Predictions of a model fitted to DFT for possibly hypothetical materials (not simulated directly):

Task: estimate the ML-r²SCAN+rVV10 with HSE06 band edges result for a Zn-site vacancy (V_Zn) in Cd3ZnTe4 [I-42m, no. 121] (growth conditions most conducive to defect formation) (remark: further charges may be stable).
Answer: formation energy with the Fermi level at midgap 0.90 eV

Q: What does an ML model of the study of a defect (r²SCAN, against HSE06's band edges) give for interstitial H in TaON [P21/c] (remark: further charges may be stable)?
A: The ΔE_f of the defect at midgap under optimal growth conditions for its formation is 0.73 eV.

Q: What does ML-r²SCAN with HSE06 band edges give for Br incorporated on the S sublattice (Br_S) in BiGa2S4 [P4/nnc, no. 126] (growth conditions most conducive to defect formation) (remark: further charges may be stable)?
A: The formation energy with the Fermi level at midgap is 0.79 eV.

Task: estimate the ML-r²SCAN with HSE06 band edges result for Pr incorporated on the Ba sublattice (Pr_Ba) in BaCuScS3 [Cmcm, no. 63] (growth conditions most conducive to defect formation) (remark: further charges may be stable).
Answer: formation energy with the Fermi level at midgap 0.19 eV

Task: estimate the ML model of the study of a defect (r²SCAN, against HSE06's band edges) result for a S interstitial (S_i) in ZnSnO3 [R3c, no. 161] (remark: further charges may be stable).
Answer: ΔE_f of the defect at midgap under optimal growth conditions for its formation 1.00 eV

Task: estimate the ML-r²SCAN with HSE06 band edges result for interstitial O in Si2Ga6O11 [I-4m2] (in the growth that favours it most) (remark: further charges may be stable).
Answer: formation energy with the Fermi level at midgap 2.15 eV

Q: What does ML-r²SCAN with HSE06 band edges give for a native Al interstitial (Al_i) in AlVO4 [I4_1/amd, no. 141] (growth conditions most conducive to defect formation) (remark: further charges may be stable)?
A: The formation energy with the Fermi level at midgap is 1.17 eV.

Q: What does ML-r²SCAN with HSE06 band edges give for Pt incorporated on the B sublattice (Pt_B) in BP [F-43m, no. 216] (growth conditions most conducive to defect formation) (remark: further charges may be stable)?
A: The formation energy with the Fermi level at midgap is 3.92 eV.

Q: What does ML-r²SCAN with HSE06 band edges give for F incorporated on the O sublattice (F_O) in Lu2Zn6Th2O6S7 [C2/c, no. 15] (growth conditions most conducive to defect formation) (remark: further charges may be stable)?
A: The formation energy with the Fermi level at midgap is -0.14 eV.

Q: What does ML-r²SCAN with HSE06 band edges give for N on O's site in SnB4O7 [Pmn21] (in the growth that favours it most) (remark: further charges may be stable)?
A: The formation energy with the Fermi level at midgap is 0.63 eV.

Q: What does an ML model of the study of a defect (r²SCAN+rVV10, against HSE06's band edges) give for interstitial P in Bi4As2Se3 [P-3m1] (remark: further charges may be stable)?
A: The ΔE_f of the defect at midgap under optimal growth conditions for its formation is 1.13 eV.

Task: estimate the ML-r²SCAN with HSE06 band edges result for Eu incorporated on the Cs sublattice (Eu_Cs) in CsLiZnS2 [I-4m2, no. 119] (growth conditions most conducive to defect formation) (remark: further charges may be stable).
Answer: formation energy with the Fermi level at midgap 0.57 eV

Task: estimate the ML-r²SCAN with HSE06 band edges result for Mo incorporated on the vanadium sublattice (Mo_V) in LaV3O9 [P2_1/m, no. 11] (growth conditions most conducive to defect formation) (remark: further charges may be stable).
Answer: formation energy with the Fermi level at midgap -0.39 eV

Task: estimate the ML model of the study of a defect (r²SCAN+rVV10, against HSE06's band edges) result for an As interstitial (As_i) in Zn2Sn2SbP3 [C2, no. 5] (remark: further charges may be stable).
Answer: ΔE_f of the defect at midgap under optimal growth conditions for its formation 2.88 eV

Task: estimate the ML-r²SCAN+rVV10 with HSE06 band edges result for B incorporated on the Ge sublattice (B_Ge) in Ba2GeSb4S10 [P4_2/mbc, no. 135] (growth conditions most conducive to defect formation) (remark: further charges may be stable).
Answer: formation energy with the Fermi level at midgap 0.32 eV

Task: estimate the ML model of the study of a defect (r²SCAN+rVV10, against HSE06's band edges, with one trapped carrier's self-interaction removed) result for V on Hg's site in HgSe [P3221] (remark: further charges may be stable).
Answer: ΔE_f of the defect at midgap under optimal growth conditions for its formation 1.00 eV

Task: estimate the ML-r²SCAN+rVV10 with HSE06 band edges result for Ca incorporated on the Tb sublattice (Ca_Tb) in KTbS2 [R-3m, no. 166] (growth conditions most conducive to defect formation) (remark: further charges may be stable).
Answer: formation energy with the Fermi level at midgap -0.06 eV

Q: What does ML-r²SCAN with HSE06 band edges give for Pr on Ba's site in Ba2ScTaO6 [Fm-3m] (in the growth that favours it most) (remark: further charges may be stable)?
A: The formation energy with the Fermi level at midgap is -1.25 eV.

Task: estimate the ML-r²SCAN with HSE06 band edges result for S on the Hg site (S_Hg) in HgBa4S5 [I-4m2, no. 119] (growth conditions most conducive to defect formation) (remark: further charges may be stable).
Answer: formation energy with the Fermi level at midgap 1.24 eV

Q: What does an ML model of the study of a defect (r²SCAN+rVV10, against HSE06's band edges) give for Ga incorporated on the Ge sublattice (Ga_Ge) in Ge4TeSe3 [Pmn2_1, no. 31] (remark: further charges may be stable)?
A: The ΔE_f of the defect at midgap under optimal growth conditions for its formation is 0.53 eV.

Task: estimate the ML model of the study of a defect (r²SCAN, against HSE06's band edges) result for a Cl interstitial (Cl_i) in La2O3 [P-3m1, no. 164] (remark: further charges may be stable).
Answer: ΔE_f of the defect at midgap under optimal growth conditions for its formation 3.27 eV

Q: What does ML-r²SCAN with HSE06 band edges give for a Cl interstitial (Cl_i) in CsSb(PO4)2 [P-3, no. 147] (growth conditions most conducive to defect formation) (remark: further charges may be stable)?
A: The formation energy with the Fermi level at midgap is 2.56 eV.

Q: What does ML-r²SCAN with HSE06 band edges give for Be on B's site in Al2GaAg6B3S12 [P21/c] (in the growth that favours it most) (remark: further charges may be stable)?
A: The formation energy with the Fermi level at midgap is -0.11 eV.

Task: estimate the ML-r²SCAN with HSE06 band edges result for C on O's site in Sr3WO6 [R-3] (in the growth that favours it most) (remark: further charges may be stable).
Answer: formation energy with the Fermi level at midgap 3.28 eV

Q: What does an ML model of the study of a defect (r²SCAN+rVV10, against HSE06's band edges, with one trapped carrier's self-interaction removed) give for P incorporated on the Se sublattice (P_Se) in Au2(SeO3)2(SeO4) [Cmc2_1, no. 36] (remark: further charges may be stable)?
A: The ΔE_f of the defect at midgap under optimal growth conditions for its formation is 1.54 eV.

Q: What does an ML model of the study of a defect (r²SCAN, against HSE06's band edges, with one trapped carrier's self-interaction removed) give for Ag incorporated on the Ga sublattice (Ag_Ga) in InGa3N4 [Cm, no. 8] (remark: further charges may be stable)?
A: The ΔE_f of the defect at midgap under optimal growth conditions for its formation is 4.82 eV.

Q: What does ML-r²SCAN+rVV10 with HSE06 band edges give for interstitial Y in Ca2YPaSb4 [P2/m] (in the growth that favours it most) (remark: further charges may be stable)?
A: The formation energy with the Fermi level at midgap is 1.50 eV.

Task: estimate the ML-r²SCAN with HSE06 band edges result for Mg incorporated on the In sublattice (Mg_In) in In2Ti2O7 [C2/m, no. 12] (growth conditions most conducive to defect formation) (remark: further charges may be stable).
Answer: formation energy with the Fermi level at midgap 0.71 eV

Q: What does ML-r²SCAN+rVV10 with HSE06 band edges give for Pd incorporated on the Se sublattice (Pd_Se) in Cd4Se3S [Pmn2_1, no. 31] (growth conditions most conducive to defect formation) (remark: further charges may be stable)?
A: The formation energy with the Fermi level at midgap is 1.90 eV.

Q: What does an ML model of the study of a defect (r²SCAN+rVV10, against HSE06's band edges) give for P incorporated on the S sublattice (P_S) in K6HgS4 [P6_3mc, no. 186] (remark: further charges may be stable)?
A: The ΔE_f of the defect at midgap under optimal growth conditions for its formation is 1.91 eV.

Q: What does ML-r²SCAN with HSE06 band edges give for a P-site vacancy (V_P) in ZnAlP3 [Pnn2, no. 34] (growth conditions most conducive to defect formation) (remark: further charges may be stable)?
A: The formation energy with the Fermi level at midgap is 2.48 eV.

Task: estimate the ML model of the study of a defect (r²SCAN, against HSE06's band edges, with one trapped carrier's self-interaction removed) result for Ir on Te's site in BaTe2O6 [Cmcm] (remark: further charges may be stable).
Answer: ΔE_f of the defect at midgap under optimal growth conditions for its formation 1.75 eV